Cs2NbSe2S (#11), antisite cesium on the selenium sublattice (Cs(Se))
functional: ML-DD-RSH-CAM
remark: further charges may be stable
transition level above valence band (+1/0): 1.82 eV

InSe (#194), bromine substituting for selenium (Br(Se))
functional: ML-HSE06 hybrid DFT
remark: further charges may be stable
transition level above valence band (+1/0): 1.20 eV

Sr2MgO2Te (#123), fluorine substituting for oxygen (F(O))
functional: ML-HSE06 hybrid DFT
remark: further charges may be stable
transition level above valence band (+1/0): 2.24 eV

BaAs2 (#7), tin substituting for arsenic (Sn(As))
functional: ML-DD-RSH-CAM
remark: further charges may be stable
transition level above valence band (+1/0): 0.19 eV

AgCd2AlTe4 (#121), silicon substituting for aluminum (Si(Al))
functional: ML-r2SCAN+rVV10 with HSE06 band edges
remark: further charges may be stable
transition level above valence band (+1/0): 1.55 eV

Li4Sn3O8 (#213), oxygen self-interstitial (O(i))
functional: ML-HSE06 hybrid DFT
remark: further charges may be stable
transition level above valence band (+1/0): 1.50 eV

alumotantite (AlTaO4), carbon substituting for oxygen (C(O))
functional: ML-r2SCAN with HSE06 band edges
remark: further charges may be stable
transition level above valence band (+1/0): 2.93 eV

BeSiAsP (#24), aluminum substituting for beryllium (Al(Be))
functional: ML-r2SCAN with HSE06 band edges
remark: further charges may be stable
transition level above valence band (+1/0): 1.48 eV

Ra2CaSeO6 (#225), oxygen vacancy (V(O))
functional: ML-r2SCAN with HSE06 band edges
remark: further charges may be stable
transition level above valence band (+1/0): 2.05 eV

HgMnWO6 (P312), F on O's site
functional: ML-r2SCAN with HSE06 band edges
remark: further charges may be stable
transition level above valence band (+1/0): 2.32 eV

LuAlSeS6 (#107), sulfur vacancy (V(S))
functional: ML-DD-RSH-CAM
remark: further charges may be stable
transition level above valence band (+1/0): 0.74 eV

HfTiO4 (P2/c), Nb on Hf's site
functional: ML-r2SCAN with HSE06 band edges
remark: further charges may be stable
transition level above valence band (+1/0): 3.48 eV

KHF2 (I4/mcm), Pr on K's site
functional: ML-HSE06 hybrid DFT
remark: further charges may be stable; 4f levels left out
transition level above valence band (+1/0): 7.48 eV

KCaAsTe3 (#14), chlorine substituting for tellurium (Cl(Te))
functional: ML-r2SCAN+rVV10 with HSE06 band edges
remark: further charges may be stable
transition level above valence band (+1/0): 0.77 eV

Ra2Y(CO3)2F3 (#60), fluorine vacancy (V(F))
functional: ML-r2SCAN with HSE06 band edges
remark: further charges may be stable
transition level above valence band (+1/0): 5.29 eV

InGa3P4 (#215), phosphorus self-interstitial (P(i))
functional: ML-r2SCAN with HSE06 band edges
remark: further charges may be stable
transition level above valence band (+1/0): 0.97 eV

Sr3CaO4 (#65), lanthanum substituting for calcium (La(Ca))
functional: ML-HSE06 hybrid DFT
remark: further charges may be stable
transition level above valence band (+1/0): 4.86 eV

triclinic BiTaO4, oxygen vacancy (V(O))
functional: ML-r2SCAN with HSE06 band edges
remark: further charges may be stable
transition level above valence band (+1/0): 3.03 eV

LiC2O2 (#12), iodine substituting for oxygen (I(O))
functional: ML-r2SCAN with HSE06 band edges
remark: further charges may be stable
transition level above valence band (+1/0): 1.86 eV

Ba2InGaO5 (#74), tin substituting for indium (Sn(In))
functional: ML-r2SCAN with HSE06 band edges
remark: further charges may be stable
transition level above valence band (+1/0): 2.89 eV

Cu2HfTe2Se (#12), nickel substituting for copper (Ni(Cu))
functional: ML-r2SCAN with HSE06 band edges
remark: further charges may be stable
transition level above valence band (+1/0): 0.06 eV

ZrBaS3 (#36), sulfur vacancy (V(S))
functional: ML-HSE06 hybrid DFT
remark: further charges may be stable
transition level above valence band (+1/0): 1.54 eV

BeZnSi2P4 (#82), aluminum substituting for zinc (Al(Zn))
functional: ML-r2SCAN with HSE06 band edges
remark: further charges may be stable
transition level above valence band (+1/0): 1.93 eV

Lu6WO12 (#148), hydrogen interstitial defect (H(i))
functional: ML-r2SCAN with HSE06 band edges
remark: further charges may be stable
transition level above valence band (+1/0): 3.33 eV